These notes report only estimates from a machine-learned model of what the named methods would give, not calculations or measurements. Some random noise has been added.

In this work, the binding energy (positive if they attract) (between neutral defects) for Pd on Zr's site next to interstitial C in monoclinic ZrO2 (P21/c) at the ML-estimated hybrid DFT (HSE06) level is 3.0 eV.
[ML-estimated hybrid DFT (HSE06)] The binding energy (positive if they attract) (between neutral defects) for a substitutional Bi impurity at the P site neighboring a substitutional Ni impurity at the Ga site (Bi_P–Ni_Ga) in 3C-GaP is 0.81 eV.
With ML-estimated hybrid DFT (HSE06), the pair binding energy for neutral defects (energy cost of separating the pair) for a P substitutional on C next to the Ta interstitial in 4H-silicon carbide is 0.8 eV.
The complex binding energy (sum of the two neutral formation energies minus that of the neutral pair) for 1L-MoS2 containing one Nb atom adsorbed on the sheet and the La-on-Mo substitution as nearest neighbours, according to ML-estimated hybrid DFT (HSE06), is 1.52 eV.
At the ML-estimated hybrid DFT (HSE06) level, the Eb (neutral defects, isolated defects minus complex) for a V_La-Cr_Al pair in rhombohedral perovskite lanthanum aluminate is 1.2 eV.
For a defect pair of substitutional La on the Mg site and substitutional P on the O site in magnesium oxide, the binding energy (positive if they attract) (between neutral defects) at the ML-estimated hybrid DFT (HSE06) level of theory is 4.9 eV.
Applied to the Sr-Zn pair (Sr_Sc–Zn_i) in C-type scandium oxide, ML-estimated hybrid DFT (HSE06) gives the binding energy of the complex (energy released on pairing) for neutral pair from neutral constituents as 5.4 eV.
We consider a $\mathrm{Ti_{i}}$-$\mathrm{Br_{O}}$ pair in ZnO, for which the ML-estimated hybrid DFT (HSE06) binding energy (positive if they attract) (between neutral defects) is -0.8 eV.
